Estimates, from a fitted model

Columns: ML-estimated fundamental band gap [eV]; ML-estimated highest phonon frequency [cm⁻¹]
orthorhombic La2Se16Cd3As4 (#60): 1.52 288
Cu0.9Ag0.1In5S8: 1.35 357
Cs2NaPrI6: 3.70 149
Mg(BiTe2)2: 0.31 178
ICl2.91Br0.09: 2.18 363
AlSeS: 2.43 498
BeSiAg2S4: 3.54 595
Nb0.15VRe0.85O4: 0.77 794